Output of a DFT surrogate for possibly hypothetical materials (not first-principles results):

ML-r2SCAN gives Al2CaCoCu4 in No. 187 a C12 of 71 GPa.
ML-r²SCAN+rVV10 gives glassy Ta–H (65 at.% Ta and 35 at.% H, 1.629 g/cm3) (remark: a learned potential made the glass; the potential biases the coordination) a ⟨CN⟩ of 8.1.
ML-r2SCAN predicts that Ca2Ge4Sr in No. 71 has an imaginary part of the dielectric constant at a wavelength of 633 nm of 7.4.
ML-r2SCAN gives AuLa2Ni4P3 in No. 28 a mean imaginary part of the interband dielectric function from 800 to 2500 nm of 27.3.
ML-r2SCAN gives CuMg5Te6 in P-31m an energy of the lowest non-ferromagnetic order relative to the ferromagnetic state of -1 meV per magnetic atom.
ML-r2SCAN predicts that Fe2TiMg in I4/mmm has a degree of spin polarization of the current of 54 %.
ML-r²SCAN+rVV10 gives RhSc2Te6 in No. 162 a C44 of 13.6 GPa.
ML-r2SCAN predicts that BaEuFSb in No. 129 has an energy separation to the next conduction band of the same spin of 0.19 eV.